{"compound": "C₂₂H₂₄Br₄Pd₂N₆S₂", "space_group": "#2", "method": "ML-r2SCAN+rVV10", "energy of cohesion [eV per atom]": 4.66}
{"compound": "TaNbRhCu", "space_group": "#47", "method": "ML-r²SCAN", "energy of cohesion [eV per atom]": 6.15}
{"compound": "Hf₂ZnCo₂Ni₂", "space_group": "#15", "method": "ML-r²SCAN", "energy of cohesion [eV per atom]": 5.04}
{"compound": "Mg₁₆Ir₂₁Ru₃", "space_group": "#139", "method": "ML-r2SCAN+rVV10", "energy of cohesion [eV per atom]": 5.39}
{"compound": "Ba3V4O13", "space_group": "P3", "method": "ML-r²SCAN", "energy of cohesion [eV per atom]": 6.01}
{"compound": "Te₆₄Se", "space_group": "#215", "method": "ML-r²SCAN", "energy of cohesion [eV per atom]": 2.24}
{"compound": "MgCo2As3", "space_group": "P-1", "method": "ML-r2SCAN+rVV10", "energy of cohesion [eV per atom]": 3.80}
{"compound": "HfV₃₁Co₁₅B", "space_group": "#8", "method": "ML-r²SCAN", "energy of cohesion [eV per atom]": 4.89}
{"compound": "PbHf7O15", "space_group": "P21", "method": "ML-r²SCAN", "energy of cohesion [eV per atom]": 7.47}
{"compound": "Cd₂ZnO₃", "space_group": "#14", "method": "ML-r2SCAN+rVV10", "energy of cohesion [eV per atom]": 3.49}
{"compound": "Na₃Li₃H₂Se₂", "space_group": "#139", "method": "ML-r²SCAN", "energy of cohesion [eV per atom]": 2.72}
{"compound": "RbSrSbO4", "space_group": "Pnma", "method": "ML-r²SCAN", "energy of cohesion [eV per atom]": 4.49}
{"compound": "Ca3C18Br2", "space_group": "Cm", "method": "ML-r2SCAN+rVV10", "energy of cohesion [eV per atom]": 6.79}
{"compound": "CaRu₂Se₅", "space_group": "#36", "method": "ML-r²SCAN", "energy of cohesion [eV per atom]": 4.12}
{"compound": "La₃Ho₉Ir₈O₈", "space_group": "#139", "method": "ML-r²SCAN", "energy of cohesion [eV per atom]": 6.93}
{"compound": "Fr₃BaGe₂Br₉", "space_group": "#164", "method": "ML-r2SCAN+rVV10", "energy of cohesion [eV per atom]": 3.29}
{"compound": "RaBe₂As₂", "space_group": "#14", "method": "ML-r2SCAN+rVV10", "energy of cohesion [eV per atom]": 3.87}
{"compound": "AuSi", "space_group": "P4/nmm", "method": "ML-r²SCAN", "energy of cohesion [eV per atom]": 3.93}
{"compound": "NbOIBrCl", "space_group": "#5", "method": "ML-r2SCAN+rVV10", "energy of cohesion [eV per atom]": 4.37}
{"compound": "Zr₄PtIn₅", "space_group": "#123", "method": "ML-r²SCAN", "energy of cohesion [eV per atom]": 4.50}
{"compound": "Ba₃BiO₆", "space_group": "#148", "method": "ML-r²SCAN", "energy of cohesion [eV per atom]": 4.64}
{"compound": "K₂Ba₁₀Si₄O₁₈(O₂)", "space_group": "#83", "method": "ML-r²SCAN", "energy of cohesion [eV per atom]": 5.67}
{"compound": "K₁₉GeBi₃Sb₄", "space_group": "#69", "method": "ML-r2SCAN+rVV10", "energy of cohesion [eV per atom]": 2.01}
{"compound": "Be3SnO5", "space_group": "C2/m", "method": "ML-r²SCAN", "energy of cohesion [eV per atom]": 5.67}